Estimated by a model fitted to DFT

ML-r2SCAN+rVV10 run on Fm-3m Pt(111) on Fd-3m YRh2(111) finished: work of separation W_sep = 4.61 J m⁻²